These calculated values have been blurred a little, so none is exact.

If you need the upper limit of the migration energy for three-dimensional diffusion for diffusion of interstitial nitrogen in tetragonal SnO (No. 129, q=-1) (remark: In r2SCAN a form with the displaced host atom further from the guest, or the host further rearranged, lies up to 0.5 eV below the lowest compact form), approximate DFT (r2SCAN) gives 2.1 eV.
Approximate DFT (r2SCAN) puts the dopant–vacancy binding energy (positive for a bound pair) for the chromium–vacancy pair moving on the iridium sublattice in fcc Ir (No. 225) at -0.16 eV.
The E_b (energy released on pairing) for (Ga_Al-O_N)⁺ from Ga_Al⁰ + O_N⁺ obtained with approximate DFT (r2SCAN) for Ga on Al's site next to O on N's site in wurtzite AlN (P63mc) is about 0.09 eV.
Result for C in place of As or P at the interface of In0.5Ga0.5As on InP(001) (1.43×10¹⁴ per cm²), approximate hybrid DFT (HSE06) level, E_seg (relative to bulk In0.5Ga0.5As): 0.1 eV.
Going by approximate hybrid DFT (HSE06), the E_b (energy released on pairing) for neutral pair from neutral constituents for the (In_Ge + Si_Ge) complex in diamond-cubic Ge (No. 227) should be 0.04 eV.
For reference, the approximate DFT (r2SCAN) (0/-) acceptor level above the valence band for the (La_Hf + N_O) complex in HfSiO4 (No. 141) is 1.07 eV.
The approximate hybrid DFT (HSE06) number for the E_b (energy released on pairing) for (Mg_Zr-Va_O)²⁻ from Mg_Zr²⁻ + Va_O⁰ of the (Mg_Zr + Va_O) complex in monoclinic ZrO2 is about -0.3 eV.
The table lists the approximate DFT (r2SCAN) E_b (energy released on pairing) for (Va_La-Va_O)⁵⁻ from Va_La³⁻ + Va_O²⁻ for the (Va_La + Va_O) complex in hexagonal La2O3 (remark: v_La–v_O(-5) may not be converged) as about -0.43 eV.
